ML-PBEsol gives Lu2Zn3As4Ru (space group I4mm) a resistivity ρ at 300 K of 41 micro-ohm cm.
ML-r²SCAN predicts that VCa$_{2}$Cr (space group #123) has a plasma frequency of 2.7 eV.
ML-HSE06 gives LaBi$_{2}$O$_{4}$Cl (space group #123) an electronic part of the relative permittivity (ε$_{el}$) of 4.9.
ML-r²SCAN+rVV10 gives Al$_{6}$Ga$_{2}$Se$_{3}$S$_{9}$ (space group #4) an enthalpy of formation of -1.1 eV atom⁻¹.